Throughout this document, values are a machine-learned model's estimates of what the named functional would produce, not calculations or measurements. Some random noise has been added.

The short answer is that the ML-DFT-HSE06 E_bind (neutral pair from neutral constituents, positive means attraction) for a nearest-neighbor V_As–P_As pair in zinc-blende boron arsenide is 0.9 eV.
ML-DFT-HSE06 binding energy for the nearest-neighbour configuration of a single Ag adatom and Ge occupying one W site in 1L WS₂ (remark: all defects neutral): about 1.8 eV.
Modelling the Rh (111)/WO₃ (010) interface with 9.0e14 atoms/cm² of C (remark: not checked against measurements) with ML-DFT-r2SCAN, one finds that the work of separation (relaxed separated slabs minus the joined interface, per unit area, with the impurity on its preferred side) is 0.5 J/m2.
Going by ML-DFT-r2SCAN, the interfacial work of separation (both surfaces relaxed, impurity retained by the one that binds it more strongly) for NiAl (110) on YB₂ (101̄1) with B at 0.56 monolayer coverage trapped beneath the film (remark: not checked against measurements) should be about 2.2 J/m2.
We report the ML-DFT-HSE06 pair binding energy (neutral defects, isolated defects minus complex) for a strontium vacancy next to a tantalum-on-titanium substitution in tetragonal TiSrO₃ as 2.8 eV.
Note on the Na_Ga–Ca_Ga complex in beta-gallium sesquioxide (#12): binding energy E_b (neutral pair from neutral constituents, energy released on pairing) with ML-DFT-HSE06 is -0.3 eV.
At the ML-DFT-HSE06 level, the binding energy Eb (neutral pair from neutral constituents, energy released on pairing) for the Ta(i)–Pd(In) complex in ZB InP is 2.3 eV.
The entry for Te occupying one Si site where AuSn (relaxed from COD 1510301) meets Si (110) (remark: an idealized interface) records the ML-DFT-r2SCAN segregation energy per atom (most stable interface position minus a position inside the semiconductor) as about -2.4 eV.
We consider the HfAl₃/Ge (110) heterointerface hosting F at an interstitial site (remark: an idealized interface), for which the ML-DFT-r2SCAN dopant segregation energy (best interface site relative to the semiconductor interior, negative if the interface is preferred) is -1.21 eV.
Evaluating the bulk-to-interface transfer energy (dopant energy at the best interface site minus that in the semiconductor) for Al occupying one Si site at the interface between amorphous Ga₀.₉Al₀.₁O₁.₅ and Si (100) (remark: an idealized interface; a learned potential made the glass) with ML-DFT-r2SCAN gives -1.3 eV.
Result for a single S interstitial added to the Se4V complex in α-germanium, ML-DFT-HSE06 level, interstitial trapping energy (energy before capture minus energy after, neutral charge states throughout): 1.6 eV.
Method: ML-r2SCAN+rVV10; property: relaxed separation energy per unit area; structure: the In (101)-on-Ti₅Si₃ (101̄0) interface carrying C at 2.6 atoms per nm² (remark: this method has passed no lab check, and failed one on pairs that react); value: about 1.7 J/m2.
Method: ML-DFT-HSE06; property: E_bind for neutral defects (energy cost of separating the pair); structure: Pt on Mo's site next to interstitial Na in 2H-MoS2 (P63/mmc); value: 0.9 eV.
With exchange and correlation described by ML-DFT-HSE06, the binding energy of the complex (positive means attraction) for neutral defects for an antimony–indium defect pair (SbGe–InSi) in zinc-blende SiGe (modeled as an ordered alloy) is 1.5 eV.
